Estimates, from a fitted model

For each compound: ML-estimated coefficient of thermal conductivity [W/(cm K)]; ML-estimated enthalpy of formation [eV/at.]; ML-estimated Debye θ [K]
CuNi0.71Sn1.29S4 is 0.012, -0.51, 290
BCoO3 [P2_1/c] is 0.20, -2.0, 730
SnCeTe3 is 0.0059, -1.0, 170
TeC6N2Cl4 is 0.021, 0.16, 160
Al5Tm3O12 is 0.09, -3.7, 640
EuCsNO4 is 0.018, -1.9, 230
Ga3SbTe3 [Cm] is 0.020, -0.44, 210
Ga2CdGeSe6 is 0.011, -0.64, 220
Cd0.02Ba0.98Te is 0.032, -2.0, 170
BaKP is 0.012, -0.9, 200
GaBa3Sb3 is 0.009, -1.0, 180
TlSbO2 is 0.020, -1.2, 180
Dy0.97Se1.88O0.12 is 0.029, -1.9, 240
LiY0.7Lu0.3F4 is 0.043, -4.1, 400
SeB is 0.8, -0.39, 340
Fe2.4Cu0.6O4 is 0.063, -1.6, 500
Ag5NaSe3 is 0.0026, -0.32, 160
RhAl2 is 0.44, -0.8, 470
SrMgSb3N5O2 is 0.033, -0.68, 330
Ca4ErGa3O10 is 0.026, -3.0, 450
TaSc3O7 [Fm-3m] is 0.021, -3.7, 550
AlTaSrO5 is 0.025, -3.3, 430
ZnS0.99Se0.01O3 is 0.021, -1.5, 350
MnSmSb is 0.028, -0.8, 250